Estimated by a model fitted to DFT

ML-predicted r²SCAN+rVV10 run on Hf₃AlN(021)/NaScO₂(0001) junction (remark: this method failed a lab check: work of separation) finished: work of separation = 0.7 J/m^2
ML-predicted r²SCAN+rVV10 run on TmAu(100)/Cr₂O₃(0001) junction (remark: this method failed a lab check: work of separation) finished: work of separation = 3.16 J/m^2
ML-predicted r²SCAN+rVV10 run on RuAl(110)/MoSi-terminated Mo₃Si(001) (A15 structure) interface (remark: this method has passed no lab check, and failed one on pairs that react) finished: work of separation = 4.37 J/m^2
ML-predicted r²SCAN+rVV10 run on Ti₅Si₃(101̄1)/Sn(101) junction finished: work of separation = 2.52 J/m^2
ML-predicted r²SCAN+rVV10 run on RuGa₂(010)/KrF₂(101) junction finished: work of separation = 4.31 J/m^2
ML-predicted r²SCAN+rVV10 run on P42/mnm MoO2(100) on R-3c Al2O3(11-23) (remark: this method failed a lab check: work of separation) finished: work of separation = 1.65 J/m^2
ML-predicted r²SCAN+rVV10 run on Hf₅Ge₃(101̄1)/CuS₂(110) junction finished: work of separation = 4 J/m^2
ML-predicted r²SCAN+rVV10 run on Pt₂Si₃(0001)/Hf₅Ge₃(0001) junction finished: work of separation = 3.38 J/m^2
ML-predicted r²SCAN+rVV10 run on Be(0001)/Mo₅Ge₃(110) junction finished: work of separation = 3.8 J/m^2
ML-predicted r²SCAN+rVV10 run on Cs(110)/HfSe₃(101̄) junction (remark: this method failed a lab check: work of separation) finished: work of separation = 1.06 J/m^2
ML-predicted r²SCAN+rVV10 run on R-3m Sb(0001) on I-42m Cu2HgGeS4(110) (remark: this method failed a lab check: work of separation) finished: work of separation = 0.42 J/m^2
ML-predicted r²SCAN+rVV10 run on LaH₂(111)/NbAu₂(112̄0) junction finished: work of separation = 2.47 J/m^2